Surrogate-model predictions for possibly hypothetical materials (not calculations)

ML-DFT-r2SCAN predicts that the neutral oxygen vacancy in CdCa2O3 (P-3m1) has a change of the net moment by a vacancy of 0.000 μB.
ML-r²SCAN+rVV10 predicts that the neutral selenium vacancy in InSe3 (P1) has a change of the net moment by a vacancy of 0.001 μB.
ML-DFT-r2SCAN gives the neutral aluminum vacancy in SrLi11Al4Cr8Ge10 (P4mm) a change of the net moment by a vacancy of 0.019 μB.
ML-r²SCAN+rVV10 predicts that the neutral iodine vacancy in CsAuI2Br (I4/mmm) has a change of the net moment by a vacancy of 1.000 μB.
ML-DFT-r2SCAN predicts that the neutral zirconium vacancy in Hf2ZrSe4S2 (P2_1/c) has a change of the net moment by a vacancy of -0.001 μB.
ML-DFT-r2SCAN gives the neutral oxygen vacancy in Bi5TiNbMoO15 (C2) a change of the net moment by a vacancy of 0.118 μB.
ML-DFT-r2SCAN predicts that the neutral nitrogen vacancy in Na2ThZrAg2N4 (Pnma) has a change of the net moment by a vacancy of 0.249 μB.
ML-r²SCAN+rVV10 gives a neutral Cu vacancy in Cu2GaSe3 (Cc) a change of the net moment by a vacancy of 0.000 μB.